amorphous Ta78Al22 oxide / ML-r²SCAN with HSE06's shift (remark: a learned potential made the glass; this method failed a lab check) / predicted band gap energy by the Tauc method 4.76 eV
Ge<sub>16</sub>As<sub>27</sub>Se<sub>57</sub> glass / ML-r²SCAN with HSE06's shift (remark: a learned potential made the glass; this method failed a lab check) / predicted band gap energy by the Tauc method 1.58 eV
(Al<sub>2</sub>O<sub>3</sub>)<sub>0.56</sub>(B<sub>2</sub>O<sub>3</sub>)<sub>0.44</sub> glass / ML-r²SCAN with HSE06's shift (remark: a learned potential made the glass; this method failed a lab check) / predicted band gap energy by the Tauc method 6.55 eV
W<sub>41</sub>Ga<sub>5</sub>Sb<sub>14</sub>Se<sub>40</sub> glass / ML-r²SCAN with HSE06's shift (remark: a learned potential made the glass; this method failed a lab check) / predicted band gap energy by the Tauc method 1.78 eV
(B<sub>2</sub>O<sub>3</sub>)<sub>0.72</sub>(Ta<sub>2</sub>O<sub>5</sub>)<sub>0.28</sub> glass / ML-r²SCAN with HSE06's shift (remark: a learned potential made the glass; this method failed a lab check) / predicted band gap energy by the Tauc method 5.19 eV
amorphous Si69Bi31 oxide / ML-r²SCAN with HSE06's shift (remark: a learned potential made the glass; this method failed a lab check) / predicted band gap energy by the Tauc method 4.52 eV
Si<sub>13</sub>As<sub>16</sub>Sb<sub>4</sub>S<sub>67</sub> glass / ML-r²SCAN with HSE06's shift (remark: a learned potential made the glass; this method failed a lab check) / predicted band gap energy by the Tauc method 2.32 eV
(WO<sub>3</sub>)<sub>0.913</sub>(Sc<sub>2</sub>O<sub>3</sub>)<sub>0.087</sub> glass / ML-r²SCAN with HSE06's shift (remark: a learned potential made the glass; this method failed a lab check) / predicted band gap energy by the Tauc method 4.14 eV
amorphous B69Al21Zr10 oxynitride with 20% N / ML-r²SCAN with HSE06's shift (remark: a learned potential made the glass; this method failed a lab check) / predicted band gap energy by the Tauc method 4.77 eV
amorphous Ni40Sr35Al25 oxide / ML-r²SCAN with HSE06's shift (remark: a learned potential made the glass; this method failed a lab check) / predicted band gap energy by the Tauc method 4.09 eV
amorphous Ca55Ir45 oxide / ML-r²SCAN with HSE06's shift (remark: a learned potential made the glass; this method failed a lab check) / predicted band gap energy by the Tauc method 3.67 eV
amorphous Fe96Hf4 oxide / ML-r²SCAN with HSE06's shift (remark: a learned potential made the glass; this method failed a lab check) / predicted band gap energy by the Tauc method 3.81 eV